Neither calculated nor measured, every value below is a machine-learned model's estimate of what the named method would find. Some random noise has been added.

Using ML-predicted r2SCAN, we find that the segregation energy (negative when the best interface site is more stable than a site inside the semiconductor) for the RhSi (FeSi type)/Si(001) heterointerface hosting B at an interstitial site (remark: an idealized interface) is -3.6 eV.
If ML-predicted HSE06 is used for the In_Mg substitutional defect and a single Ti atom replacing Mg side by side in MgO, the resulting binding energy (cost of moving the two defects far apart, all species neutral) is 0.80 eV.
ML-predicted r2SCAN puts the segregation energy (negative when the best interface site is more stable than a site inside the semiconductor) for one S atom in an interstitial position at the interface that SiGe(001) forms with Ta5Si3 (remark: an idealized interface) at -3.5 eV.
For one Pd atom in an interstitial position and Al occupying one Ge site on neighbouring sites in germanium, the ML-predicted HSE06 neutral-pair binding energy (positive when the pair is more stable than its separate neutral parts) is 1.4 eV.
Here the segregation energy (energy change on moving the dopant from inside the semiconductor to its most stable interface site) for the Sc_i defect at the interface between Er (hcp) and Si(110) (remark: an idealized interface) is given by ML-predicted r2SCAN as -3.0 eV.
At the ML-predicted r2SCAN level, the relaxed work of separation (cost per unit area of detaching the film, with the impurity on the more favourable face) for Pt(111) on La-ended La2SiO5(010) (X1 oxyorthosilicate structure) with 4.8 H atoms per square nanometre where the two meet (remark: not checked against measurements) is 0.9 J/m².
What does ML-predicted r2SCAN+rVV10 give for the separation energy per unit area (after relaxation, impurity kept on the side that minimizes the energy) of La(001)/La2O3(0001) (A-type sesquioxide structure) with 4.5 Mg atoms per square nanometre between film and substrate (remark: this method failed a lab check: a work of adhesion's change between two substrates)? 1.0 J/m2.
We consider the Ga-on-Si substitution at the Ir2Si (Co2Si type)/Si(111) interface (remark: an idealized interface), for which the ML-predicted r2SCAN bulk-to-interface segregation energy is -0.5 eV.
Within the ML-predicted r2SCAN approximation, the separation energy per unit area (after relaxation, impurity kept on the side that minimizes the energy) for the W(110)/B-type pentoxide-type Nb2O5(111) interface with an amount of F equivalent to 1/2 ML (remark: not checked against measurements) takes the value 0.6 J/m2.
ML-predicted HSE06 | the nearest-neighbour pair of Au substituting for Si and the O vacancy in ZrSiO4 (remark: all defects neutral) | defect-defect binding energy | 6.6 eV
The ML-predicted HSE06 number for the binding energy (separated minus paired, all defects neutral) of the Nb_Y substitutional defect in the first coordination shell of one P atom in place of a host O atom in bixbyite Y2O3 is 4.8 eV.
For one Al atom in an interstitial position trapped by a cluster of four P substituted next to a vacancy in silicon, the ML-predicted HSE06 trapping energy (energy released when the neutral cluster binds one more neutral interstitial) is about 4.0 eV.
With ML-predicted HSE06, the binding energy for the 1NN complex of Be substituting for Si with S on the Ge sublattice in SiGe (F-43m) (remark: all defects neutral) is 2.81 eV.
Turning to the Hf_Si substitutional defect as a nearest neighbour of an extra Na atom between lattice sites in SiGe, ordered as zinc blende (the real alloy is random), the ML-predicted HSE06 neutral binding energy (referenced to the two isolated neutral defects, positive if pairing is favoured) amounts to 1.24 eV.
The ML-predicted HSE06 pair binding energy for BN (P63/mmc) with an extra Au atom between lattice sites sitting right next to an extra Al atom between lattice sites (remark: all defects neutral) is 4.0 eV.
